Estimates for ideal, clean interfaces

Within ML-predicted r2SCAN+rVV10, cubic Cu$_3$Au(100) on top of cubic HfMo$_2$(110) is found to have a work of separation of 4.21 J/m².
cubic CoSi(100) on top of hexagonal Ru(10-10) was studied in ML-predicted r2SCAN+rVV10, where its work of separation equals 4.53 J/m².
Within ML-predicted r2SCAN+rVV10, orthorhombic ZrGe$_2$(010) on top of hexagonal Ti(10-10) is found to have a work of separation of 4.14 J/m².
Within ML-predicted r2SCAN+rVV10, P-31c Ti3O(0001) on Fd-3m NdMg2(100) is found to have a work of separation of 2.79 J/m².
cubic Ni(111) on top of hexagonal AgAlO$_2$(11-20) was studied in ML-predicted r2SCAN+rVV10 (remark: this method failed a lab check: work of separation), where its work of separation equals 1.74 J/m².
Within ML-predicted r2SCAN+rVV10, cubic ZrMo$_2$(110) on top of hexagonal SrAg$_5$(11-21) is found to have a work of separation of 2.61 J/m².
tetragonal Cu$_2$CdSnTe$_4$(001) on top of cubic CuBr(100) was studied in ML-predicted r2SCAN+rVV10, where its work of separation equals 0.37 J/m².
cubic YPd$_3$(100) on top of cubic TiTc(100) was studied in ML-predicted r2SCAN+rVV10, where its work of separation equals 4.17 J/m².
Within ML-predicted r2SCAN+rVV10, orthorhombic CrB$_4$(100) on top of hexagonal Zr$_2$InN(0001) is found to have a work of separation of 5.67 J/m².
tetragonal Ta$_4$N$_5$(100) on top of tetragonal TaAs(101) was studied in ML-predicted r2SCAN+rVV10, where its work of separation equals 2.4 J/m².
ZrN(110) with a V(110) overlayer was studied in ML-predicted r2SCAN+rVV10 (remark: this method has passed no lab check, and failed one on pairs that react), where its work of separation equals 4.22 J/m².
Within ML-predicted r2SCAN+rVV10, P63/mmc Ru(10-10) on Pm-3m TbHg(110) is found to have a work of separation of 3.7 J/m².
orthorhombic Zr$_3$AlN(021) on top of orthorhombic ZnSiN$_2$(010) was studied in ML-predicted r2SCAN+rVV10 (remark: this method failed a lab check: work of separation), where its work of separation equals 3.07 J/m².
Within ML-predicted r2SCAN+rVV10, cubic FeNi$_3$(100) on top of tetragonal YB$_4$(001) is found to have a work of separation of 4.56 J/m².
orthorhombic CrB$_4$(100) on top of cubic NbRh$_3$(110) was studied in ML-predicted r2SCAN+rVV10, where its work of separation equals 5.44 J/m².
Within ML-predicted r2SCAN+rVV10, tetragonal PdHg(110) on top of cubic YH$_2$(111) is found to have a work of separation of 1.74 J/m².